Surrogate-model predictions

We ran estimated DFT-r2SCAN on W migration by the interstitial mechanism in ZrO2 [P21/c] (monoclinic, charge +4) and found that its migration barrier is 2.39 eV.
We ran ML-DFT-HSE06 on Cd on Hf's site next to In on Hf's site in monoclinic HfO2 [P21/c] and found that its pair binding energy ((Cd_{Hf}–In_{Hf})[−] formed from Cd_{Hf}[0] + In_{Hf}[−], energy released on pairing) is 0.52 eV.
We ran estimated DFT-HSE06 on Mg on Sn's site next to Mg on Sn's site in rutile SnO2 [P42/mnm] and found that its pair binding energy (EF at midgap, energy released on pairing) is 0.61 eV.
When vacancy-assisted diffusion of substitutional chromium on carbon sites in diamond-cubic C [Fd-3m, no. 227] (q = +1) is calculated with ML-DFT-HSE06, the migration barrier is 7.9 eV.
We ran ML-DFT-HSE06 on the nitrogen–selenium complex (N_{O}–Se_{O}) in argutite (GeO2) (remark: shallow levels aren't counted) and found that its ε(0/−) − Ev is 2.32 eV.
When the gallium–niobium complex (Ga_{Si}–Nb_{Si}) in alpha-quartz SiO2 [P3221, no. 154] is calculated with ML-DFT-HSE06 (remark: shallow levels aren't counted), the Ec − ε(+/0) is 7.19 eV.
We ran ML-DFT-HSE06 on the iron–lithium complex (Fe_{i}–Li_{i}) in monoclinic Ga2O3 and found that its pair binding energy ((Fe_{i}–Li_{i})[3+] formed from Fe_{i}[2+] + Li_{i}[+], energy released on pairing) is -0.57 eV.
When the fluorine–manganese complex (F_{i}–Mn_{i}) in 3C-SiC is calculated with ML-predicted DFT-HSE06, the pair binding energy ((F_{i}–Mn_{i})[+] formed from F_{i}[−] + Mn_{i}[2+], energy released on pairing) is 1.61 eV.
When Al on O's site next to a vacancy of O in alpha-Al2O3 [R-3c] is calculated with estimated DFT-HSE06 (remark: shallow levels aren't counted), the ε(4+/3+) − Ev is 2.66 eV.
When diffusion of interstitial strontium in diamond-cubic Si [Fd-3m, no. 227] (q = +2) is calculated with estimated DFT-HSE06, the migration barrier is 1.59 eV.
When Cu on Ga's site next to Na on Ga's site in zinc-blende GaP [F-43m] is calculated with estimated DFT-HSE06 (remark: shallow levels aren't counted), the ε(0/−) − Ev is 0.33 eV.
When the vacancy–copper complex (Vac_{N}–Cu_{i}) in wurtzite GaN [P63mc, no. 186] is calculated with ML-estimated DFT-HSE06, the pair binding energy ((Vac_{N}–Cu_{i})[0] formed from Vac_{N}[−] + Cu_{i}[+], energy released on pairing) is 2.31 eV.